These calculated values have been blurred a little, so none is exact.

For vacancy-mediated copper diffusion on the iridium sublattice in Ir, the monovacancy formation energy expected from approximate r²SCAN is 1.5 eV.
The short answer is that the approximate r²SCAN monovacancy formation energy for Re migration by the vacancy mechanism in Ag (Fm-3m, fcc, on Ag's site, paired with a vacancy of Ag) (remark: The lowest form has the vacancy as far from the guest as the definition allows, so they may repel, and be kept together only by the definition) is 1.07 eV.
The monovacancy formation energy for vacancy-mediated chromium diffusion on the platinum sublattice in Pt (remark: In r2SCAN the guest polarises the host, so that the supercell has 14 Bohr magnetons at the lowest form, and 8 at the saddle), according to approximate r²SCAN, is 1.06 eV.
The predicted monovacancy formation energy for vacancy-mediated palladium diffusion on the silver sublattice in Ag, using approximate r²SCAN, is 1.37 eV.
For vacancy-mediated cobalt diffusion on the niobium sublattice in Nb, approximate r²SCAN gives the monovacancy formation energy as 2.76 eV.
For reference, the approximate r²SCAN monovacancy formation energy for vacancy-mediated tungsten diffusion on the ruthenium sublattice in Ru is 2.88 eV.
[approximate r²SCAN] The monovacancy formation energy for vacancy-mediated indium diffusion on the molybdenum sublattice in Mo is 3.31 eV.
Approximate r²SCAN | vacancy-mediated zirconium diffusion on the nickel sublattice in Ni | monovacancy formation energy | about 1.60 eV
